Estimated by a model fitted to DFT

ML-DFT-HSE06 predicts that the Cu_{i}-Ti_{Hf} complex in m-hafnium dioxide has a binding energy (positive if they attract) (Ti_Hf(-2) + Cu_i(-1) → Ti_Hf–Cu_i(-3)) of -0.08 eV.
ML-DFT-HSE06 gives the H_{i}-Cr_{i} complex in molybdenite (molybdenum(IV) sulfide) in P63/mmc, #194 a binding energy (positive if they attract) (between neutral defects) of 1.52 eV.
ML-predicted DFT-HSE06 predicts that Mg on Si's site next to Zn on Si's site in beta-Si3N4 in P63/m has a binding energy (positive if they attract) (Fermi level at the conduction band's bottom) of -2.2 eV.
estimated DFT-HSE06 predicts that the N_{i}-Cu_{i} complex in corundum (aluminium oxide) has a binding energy (positive if they attract) (Fermi level at the valence band's top) of -2.08 eV.
ML-estimated DFT-HSE06 gives the Sr_{Zr}-Cu_{Zr} complex in monoclinic zirconium oxide a binding energy (positive if they attract) (Fermi level at the conduction band's bottom) of -0.67 eV.
ML-DFT-HSE06 predicts that Cu on Ga's site next to Mo on Ga's site in β-Ga2O3 in C2/m has a binding energy (positive if they attract) (Cu_Ga(-1) + Mo_Ga(+1) → Cu_Ga–Mo_Ga(0)) of 1.06 eV.
surrogate DFT-HSE06 predicts that the Sn_{In}-Ag_{In} complex in indium monophosphide has a binding energy (positive if they attract) (between neutral defects) of 1.47 eV.
ML-predicted DFT-HSE06 gives interstitial Ga next to interstitial H in wurtzite GaN in P63mc a binding energy (positive if they attract) (Ga_i(+1) + H_i(+1) → Ga_i–H_i(+2)) of 1.2 eV.
ML-estimated DFT-HSE06 gives the Mg_{Zn}-Ga_{Zn} complex in zinc monoxide a binding energy (positive if they attract) (Ga_Zn(+1) + Mg_Zn(0) → Ga_Zn–Mg_Zn(+1)) of -0.02 eV.
estimated DFT-HSE06 predicts that Be on Ge's site next to Se on Ge's site in zinc-blende SiGe in F-43m (an ordered alloy) has a binding energy (positive if they attract) (Fermi level at the conduction band's bottom) of 0.48 eV.
ML-predicted DFT-HSE06 predicts that Zn on B's site next to interstitial Fe in zinc-blende BN has a binding energy (positive if they attract) (between neutral defects) of 4.62 eV.
surrogate DFT-HSE06 gives the Cr_{i}-Co_{i} complex in elemental silicon a binding energy (positive if they attract) (Co_i(+1) + Cr_i(+1) → Co_i–Cr_i(+2)) of -0.09 eV.